Pd₃In/amorphous Al₂O₃ interface by ML-r2SCAN (remark: a learned potential made the glass) => work per unit area to separate the interface without relaxation 0.85 J m-2